ML estimates for known or invented materials (not calculations):

ML-r2SCAN gives the (101) face of tetragonal ScMnCu2 (space group P4/mmm, no. 123) a work function of 3.61 eV.
ML-r2SCAN+rVV10 predicts that a-Si–La–O–N (31.1 at.% Si, 10.4 at.% La, 20.5 at.% O and 38.1 at.% N) (remark: a learned potential made the glass) has a Young's modulus of 137 GPa.